These calculated values have been blurred a little, so none is exact.

Approximate r2SCAN+rVV10 with HSE06 band edges | monolayer SnS stacked on monolayer PdSe<sub>2</sub> | electron barrier from the lower sheet into the upper | 0.52 eV
Question: For P in place of Ge or Si at the interface of Ge on Si(111) (1.95×10¹⁴ per cm²), what is the energy relative to the main interface site (in place of Si, in the interior of Si) in approximate DFT-HSE06? Answer: about 0.0 eV.
The segregation energy (from the interior of GaSb) obtained with approximate DFT-r2SCAN for C substituting for Sb at the InAs/GaSb(001) heterointerface (at a coverage of 1.33 × 10¹⁴ atoms cm⁻²) is -0.1 eV.
The approximate DFT-HSE06 data give the transition level above valence band (+1/0) for the complex formed by zirconium substituting for lanthanum and fluorine substituting for oxygen in hexagonal lanthanum(III) oxide (P-3m1) as 4.75 eV.
If you need the hole barrier for Y<sub>2</sub>C(0001)/CuScS<sub>2</sub>(11-20) (remark: this method failed a lab check: a barrier's change between two metals on one substrate), approximate r2SCAN+rVV10 with HSE06 band edges gives 1.35 eV.
